Estimates only: a machine-learned model predicted what each named method would give, and no value below is a calculation or measurement. Some random noise has been added.

If ML-predicted r2SCAN+rVV10 is used for an overlayer of Pt(111) on RuO2(100) (rutile structure) with 1.0e15 atoms/cm² of Cr at the buried interface (remark: this method has passed no lab check, and failed one on pairs that react), the resulting interfacial work of separation (both surfaces relaxed, impurity retained by the one that binds it more strongly) is 3.3 J/m².
Next is the interface between Sn(100) and SiC(11-20) (4H structure) containing 7.5 atoms/nm² of P (remark: this method failed its lab check), where ML-predicted r2SCAN+rVV10 puts the work of separation at 0.8 J/m².
The ML-predicted r2SCAN+rVV10 result for the separation energy per unit area (after relaxation, impurity kept on the side that minimizes the energy) of the interface between Au(001) and TaB(101) (CrB structure) containing an amount of S equivalent to 0.56 ML (remark: this method has passed no lab check, and failed one on pairs that react) is about 0.38 J/m².
For a system consisting of 4H-type SiC(10-10) covered first with O at an areal density of 8.6 nm^-2 and then with Rh(001) (remark: this method failed its lab check), the ML-predicted r2SCAN+rVV10 relaxed adhesion energy (work per area to split the interface, minimized over which surface keeps the impurity) is 2.3 J/m2.
The relaxed film-substrate work of separation obtained with ML-predicted r2SCAN for Bi(0001) bonded to La2O3(0001) (A-type sesquioxide structure) with 3.3e14 O atoms per square centimetre in between (remark: not checked against measurements) is 0.5 J/m².
Note that the ML-predicted r2SCAN+rVV10 relaxed adhesion energy (work per area to split the interface, minimized over which surface keeps the impurity) for the interface between Al(111) and MoO2(010) (tugarinovite structure) containing 11.2 atoms of Cl per square nanometre (remark: this method has passed no lab check, and failed one on pairs that react) is 0.5 J/m².
The relaxed separation work (lower of the values for leaving the impurity on the film or on the substrate) obtained with ML-predicted r2SCAN+rVV10 for an interface holding C at 2/3 monolayer coverage between Sn(100) and β-gallia-type Al2O3(100) (remark: this method failed a lab check: a work of adhesion's change between two substrates) is 0.5 J/m².
Result for the Ba(110)/rock salt-type VC(110) junction incorporating 5.5 atoms of Al per square nanometre (remark: not checked against measurements), ML-predicted r2SCAN level, impurity-modified work of separation: 1.87 J/m².
Going by ML-predicted r2SCAN+rVV10, the relaxed work of separation (cost per unit area of detaching the film, with the impurity on the more favourable face) for a film of In(101) on TiSi-ended Ti5Si3(10-11) (Mn5Si3 structure) with Mg at an areal density of 8.2 nm^-2 at the interface (remark: this method has passed no lab check, and failed one on pairs that react) should be 1.90 J/m².
